Neither calculated nor measured, every value below is a machine-learned model's estimate of what the named method would find. Some random noise has been added.

Property: trapping energy (energy released when the neutral cluster binds one more neutral interstitial); system: the NV complex in silicon with an extra O atom between lattice sites attached; ML-hybrid DFT (HSE06) value: 2.5 eV.
Applied to a cadmium substitutional adjacent to an yttrium substitutional (Cd_Ge–Y_Ge) in diamond-cubic Ge (No. 227), ML-hybrid DFT (HSE06) gives the pairing energy (positive if bound) for neutral defects as 1.15 eV.
In the ML-hybrid DFT (HSE06) description of a cluster of one P substituted next to a vacancy in Si after capturing the Al interstitial, the trap binding energy (last interstitial only, all species neutral, positive if trapped) is about 6.17 eV.
Here the complex binding energy for neutral defects (energy cost of separating the pair) for O on Ge's site next to interstitial F in zinc-blende SiGe (F-43m, an ordered alloy) is given by ML-hybrid DFT (HSE06) as 2.47 eV.
Result for a pair made of a Ba substitutional and a Mo substitutional in diamond-cubic Ge (Fd-3m), ML-hybrid DFT (HSE06) level, association energy for neutral pair from neutral constituents (energy released on pairing): 2.0 eV.
For interstitial Fe bound to a single C3V defect in diamond-cubic Ge (Fd-3m, cubic), we find the ML-hybrid DFT (HSE06) attachment energy (one extra neutral interstitial joining a neutral cluster, positive if bound) to be 3.4 eV.
Modelling the gold-gold pair (Au$_{Ge}$–Au$_{Ge}$) in zinc-blende Si$_{0.5}$Ge$_{0.5}$ (F$\bar{4}$3m, chemically ordered alloy) with ML-hybrid DFT (HSE06), one finds that the complex binding energy (isolated defects minus complex) for neutral defects is 0.7 eV.
This section concerns the nitrogen-hafnium pair (N_Si–Hf_Si) in diamond cubic elemental silicon (Fd-3m), whose binding energy E_b for neutral defects (isolated defects minus complex) in ML-hybrid DFT (HSE06) is 2.1 eV.
The value we adopt for the ML-hybrid DFT (HSE06) trap binding energy (last interstitial only, all species neutral, positive if trapped) of the vacancy-centred Be2V cluster in diamond cubic silicon with one Li atom in an interstitial position attached is 2.0 eV.
The ML-hybrid DFT (HSE06) functional places the binding energy (positive if they attract) (between neutral defects) for Li at an interstitial site adjacent to a substitutional F impurity (Li<sub>i</sub>–F<sub>Ge</sub>) in diamond-cubic germanium at about 1.97 eV.
For the E_b (neutral defects, > 0 is attractive) for interstitial Au adjacent to a S-for-Ge substitution in zincblende SiGe (ordered alloy structure), the ML-hybrid DFT (HSE06) value is about 1.8 eV.
Our ML-hybrid DFT (HSE06) estimate of the interstitial binding energy (relative to the existing neutral cluster and a distant neutral interstitial, positive if bound) for the defect in diamond cubic Si (Fd-3m) made by adding an extra Cu atom between lattice sites to a monovacancy with three Sb substituted in its first shell is 3.2 eV.
Based on ML-hybrid DFT (HSE06), the E_bind (neutral defects, positive means attraction) for Na on Ge's site next to Sc on Si's site in zinc-blende SiGe (F-43m, an ordered alloy) is estimated at 2.57 eV.
In ML-hybrid DFT (HSE06), the association energy (neutral pair from neutral constituents, > 0 is attractive) associated with Hf on Ge's site next to interstitial Na in zinc-blende SiGe (F-43m, an ordered alloy) is 1.10 eV.
If ML-hybrid DFT (HSE06) is used for a pair made of vanadium on a lattice site and interstitial scandium in diamond cubic elemental silicon, the resulting association energy (positive if bound) for neutral pair from neutral constituents is 1.9 eV.
The table lists the ML-hybrid DFT (HSE06) interstitial detachment energy (cost of moving the added interstitial far from the cluster, all species neutral) for the defect in diamond cubic Si made by adding one Fe atom in an interstitial position to the vacancy-centred Sb4V cluster as about 1.1 eV.
